Estimates, from a fitted model

For each compound: ML-estimated melting point [K]; ML-estimated thermal conductivity λ [W m⁻¹ K⁻¹]; ML-estimated volume per atom [Å^3]; ML-estimated energy of formation [eV/atom]
Yb3Bi2S2 (ytterbium bismuth sulfide) | 1531 2.1 27 -1.5
Rb1.72Tl0.28TeBr6 | 861 0.37 35 -1.1
P21/c BrCl | 218 1.2 31 -0.12
intermetallic ZnGa6 | 381 45 18.9 -0.03
YS2 (yttrium sulfide) | 1764 2.9 20 -2.0
Au2SiSr | 1374 18 22 -0.58
Er2ZrAl12Fe12 | 1575 11 14.4 -0.37
AlAu | 1170 51 16.9 -0.41
intermetallic GdRu | 1698 30 20 -0.30
P21/c H10Ir18S2 | 1406 19 11.0 0.03
KGa3Br10 (potassium gallium bromide) | 468 0.60 33 -1.2
Mg5Ge3 | 1283 4.6 21 -0.32
intermetallic LiEr2 | 1063 11 28 -0.02
intermetallic SrCu | 877 50 31 -0.06
K2SnO2 | 953 1.8 22 -1.6
MgZnPb | 714 28 23 -0.09
Ga2Ge4Se11 | 934 1.9 27 -0.45
VAg(AsS3)2 | 823 1.0 21 -0.37
Ir5Si3 (iridium silicide) | 1884 16 13.6 -0.56
Cs3Al2I9 (cesium aluminum iodide) | 686 0.39 46 -1.3
Lu3Sb4Ga | 1567 13 26 -0.8
AlIn | 584 120 22 0.02
IPrSe | 1472 0.9 34 -2.0
P3121 Se0.8Te0.2 | 579 1.3 28 -0.02
NaCaP (sodium calcium phosphide) (P-62m) | 1482 3.3 23 -1.0
SrCdGeSe4 | 1166 0.80 28 -1.0
Ge2Pb7SO14 | 1078 0.9 16.7 -1.5
Ni2S (nickel sulfide) | 1208 10 12.5 -0.37
intermetallic ZrTi2 | 1720 16 19.6 -0.04
Cu2Au5S6I3 | 808 0.9 24 -0.10
Rb2RhF10 (rubidium rhodium fluoride) | 449 1.1 16.4 -1.7
NaGaS2 (sodium gallium sulfide) | 1167 3.5 22 -1.2